Surrogate-model predictions

With surrogate r2SCAN+rVV10, we obtain for Po(100)/W5Si3(100) a separation work of 1.44 J/m2.
With surrogate r2SCAN+rVV10, we obtain for R-3m LiCoO2(10-14) on P42/nmc HfO2(001) a separation work of 1.07 J/m2.
With surrogate r2SCAN+rVV10, we obtain for TiN(100)/LaScO3(001) (remark: this method failed a lab check: work of separation) a separation work of 1.18 J/m2.
Calculations on NiAl(110)/Pt(111) with surrogate r2SCAN+rVV10 yield a separation work of 4.23 J/m2.
Calculations on Pd(001) on NaF(001) (rock salt structure) with surrogate r2SCAN+rVV10 (remark: this method failed a lab check: a work of adhesion's change between two substrates) yield an ideal work of separation (W_sep) of 0.46 J/m2.
With surrogate r2SCAN+rVV10, we obtain for Pt2Ge3(100)/Tc(0001) a separation work of 3.32 J/m2.
With surrogate r2SCAN+rVV10, we obtain for Fm-3m AgCl(100) on I4/m XeIF7(001) a separation work of 0.15 J/m2.
With surrogate r2SCAN+rVV10, we obtain for MoB2(10-11)/hexagonal NbN(10-12) a separation work of 4.23 J/m2.
With surrogate r2SCAN+rVV10, we obtain for Cr2O3(01-12)/YNbO4(010) a separation work of 1.84 J/m2.
Calculations on ScNiSb(110)/RbN3(001) with surrogate r2SCAN+rVV10 yield a separation work of 0.79 J/m2.
Calculations on LaPd3(110)/CuAl2(110) with surrogate r2SCAN+rVV10 yield a separation work of 3.62 J/m2.
With surrogate r2SCAN+rVV10, we obtain for Sb2Te(0001)/LaSeF(0001) (remark: this method failed a lab check: work of separation) a separation work of 0.38 J/m2.
Calculations on a film of TiAl(101) on rhenium diboride-structured ReB2(10−10) with surrogate r2SCAN+rVV10 (remark: this method has passed no lab check, and failed one on pairs that react) yield an ideal work of separation (W_sep) of 5.27 J/m2.
With surrogate r2SCAN+rVV10, we obtain for a film of Bi(0001) on cuprite-structured Cu2O(111) (remark: this method failed a lab check: a work of adhesion's change between two substrates) an ideal work of separation (W_sep) of 0.84 J/m2.
Calculations on MoN(11-20)/ScF3(110) with surrogate r2SCAN+rVV10 (remark: this method failed a lab check: work of separation) yield a separation work of 1.17 J/m2.
With surrogate r2SCAN+rVV10, we obtain for P2/c ZnWO4(110) on I4/mmm Bi2O2Te(101) a separation work of 0.79 J/m2.
With surrogate r2SCAN+rVV10, we obtain for V3B4(110)/AlB2-type YSi2(11-20) a separation work of 2.5 J/m2.
Calculations on Pt(111)/K2PtCl6(110) with surrogate r2SCAN+rVV10 (remark: this method failed a lab check: work of separation) yield a separation work of 0.64 J/m2.
With surrogate r2SCAN+rVV10, we obtain for NbB(001)/Ni(111) a separation work of 4.29 J/m2.
Calculations on Fd-3m ZrMo2(111) on I4/mmm TiH2(101) with surrogate r2SCAN+rVV10 yield a separation work of 4.11 J/m2.
With surrogate r2SCAN+rVV10, we obtain for Ni(100)/TaSi2(10-10) a separation work of 4.44 J/m2.
With surrogate r2SCAN+rVV10, we obtain for R-3m NaHoS2(10-14) on Pnma PrScO3(001) a separation work of 1.12 J/m2.
Calculations on a film of Co(0001) on rutile-structured RuO2(101) with surrogate r2SCAN+rVV10 (remark: this method has passed no lab check, and failed one on pairs that react) yield an ideal work of separation (W_sep) of 3.03 J/m2.
Calculations on Cmce FeSi2(110) on P-3m1 La2O2Se(01-11) with surrogate r2SCAN+rVV10 yield a separation work of 1.02 J/m2.